formula  symmetry  system  theory  remark  result
SeScO4  I41md  -  ML-r2SCAN+U  -  electron effective mass 2.0 m_0
Sb4Sc3  Amm2  -  ML-r2SCAN+rVV10  -  estimated band gap 0.0 eV
Ag2MgSiSe3S  Cm  Al on Si's site  ML-r2SCAN with HSE06 band edges  further charges may be stable  (−/0) acceptor level above the valence band 0.2 eV
Zn7Ir3Os3O19  Pbcm  -  ML-r2SCAN  -  shear modulus 70 GPa